Estimates, from a fitted model

Columns: ML-estimated elastic modulus [GPa]; ML-estimated Debye temperature [K]
FeVTeAs2O9, 89 372
Al2SnO4, 105 429
P2_1/c CuO8N14H6, 18.9 263
KCaSb, 34.7 222
Sc9Fe2Cu, 77 315
V3C, 273 592
NaNdZr3Al4S14, 66 320
Ni2MnC, 157 364
Ta0.77Fe0.23, 248 289
AlSr3N, 59 261
Cr3Cu, 216 460
PdMn2O2, 118 334
Mn2.19Ni0.5Fe0.62Ge, 176 387
Nd3AlC, 100 266
Ti0.97Ga0.03, 121 407
PtNi4Co5, 222 407